| compound | space group | system | functional | median τph (heat carriers) [ps] |
|---|---|---|---|---|
| trigonal ordered Rb1.5K1.5P | P3m1 | 300 K | ML-r2SCAN meta-GGA | 4.6 |
| ZnMnTl4Se8 | C2 | at 300 K | ML-r2SCAN+rVV10 | 21.1 |
| orthorhombic CoBa2O4 | Pnma | 300 K | ML-r2SCAN+U | 4.6 |
| Mg2In2Te5 | P-3m1 | at 300 K | ML-r2SCAN meta-GGA | 11.8 |
| tetragonal CdCuAgSiSe4 | I-4 | 300 K | ML-r2SCAN meta-GGA | 23.5 |
| tetragonal TaScGe2O8 | I-4m2 | 300 K | ML-r2SCAN meta-GGA | 9.6 |
| orthorhombic Cu2Al2Er2Te7 | Pbcm | 300 K | ML-r2SCAN meta-GGA | 16.0 |
| ScGaTeO6 | P312 | at 300 K | ML-r2SCAN meta-GGA | 12.1 |
| Li2NbVS4 | P-6m2 | at 300 K | ML-r2SCAN+rVV10 | 6.3 |
| rhombohedral WCoMn2F11 | R3 | 300 K | ML-r2SCAN+U | 4.6 |
| tetragonal ordered AlSb0.5P0.5 | I-42d | 300 K | ML-r2SCAN meta-GGA | 151 |
| MgZn2Cr6Se3S9 | P42/mcm | at 300 K | ML-r2SCAN+rVV10 | 47 |